This document contains no calculations or measurements, only machine-learned estimates of what each named method would give. Some random noise has been added.

With the ML-HSE functional, the association energy (neutral defects, positive if bound) for the complex formed by gallium incorporated on the germanium sublattice and an interstitial boron atom (Ga_Ge–Bᵢ) in zinc-blende Si₀.₅Ge₀.₅ (F4̄3m, cubic, alloy in an ordered configuration) works out to 1.29 eV.
System: a complex of a Sb-on-O substitution and a N-on-O substitution in cuprite Cu2O; functional: ML-HSE; pair binding energy (positive = bound) for neutral defects: -0.2 eV.
ML-HSE | interstitial Mn next to Ta replacing Ge in zinc-blende SiGe (ordered alloy phase) | complex binding energy (isolated defects minus complex) for neutral pair from neutral constituents | 1.4 eV
We consider sulfur substituting for tellurium neighboring vanadium at an interstitial site in ZnTe (zinc telluride), for which the ML-HSE binding energy (positive if bound) for neutral pair from neutral constituents is 0.6 eV.
Checked the ML-r²SCAN dopant segregation energy for the aluminum-on-Si substitution in the interfacial region of TaN (rock salt)/Si(111) (remark: an idealized interface) and got -2.03 eV.
Question: For Ru on Ge's site next to interstitial Ru in zinc-blende SiGe (F-43m, an ordered alloy), what is the binding energy (positive if they attract) (between neutral defects) in ML-HSE? Answer: about 1.65 eV.
Modelling a defect pair of a palladium substitutional and a strontium substitutional in diamond cubic Si (#227) with ML-HSE, one finds that the pair binding energy (positive = bound) for neutral pair from neutral constituents is about 2.0 eV.
For the relaxed interfacial work of separation of the Ir(111)/Pt-terminated PtCoO₂(0001) stack with nitrogen at an areal density of 10.4 nm^-2 between the layers (remark: not checked against measurements), ML-r²SCAN yields 2.2 J/m^2.
The ML-r²SCAN value of the interface segregation energy (lowest-energy interface site minus semiconductor bulk site) for a single tellurium atom replacing Ge in the interfacial region of TiGe₂/Ge(111) (remark: an idealized interface) is -2.30 eV.
For the Ni₂Ga₃/Si(001) interface with one chromium atom in an interstitial position (remark: an idealized interface), the segregation energy (energy change on moving the dopant from inside the semiconductor to its most stable interface site) at the ML-r²SCAN level of theory is about -2.2 eV.
The ML-r2SCAN+rVV10 prediction for the interfacial work of separation (both surfaces relaxed, impurity retained by the one that binds it more strongly) of the Sn(100)/SnO₂(101) boundary decorated with a sheet density of 1.8e14 silicon atoms per cm² (remark: this method failed a lab check: a work of adhesion's change between two substrates) is 0.42 J/m^2.
Here the total neutral-cluster binding energy for a dopant-vacancy complex of composition N2Sn2V in diamond cubic Si (No. 227) is given by ML-HSE as about 6.23 eV.
